Estimates, from a fitted model

One useful number: LiAlGeSe4 has an ML-estimated highest optical phonon frequency of 10.5 THz.
lithium disulfide is characterized by a room-temperature ML-estimated highest zone-center phonon frequency of 505 cm⁻¹.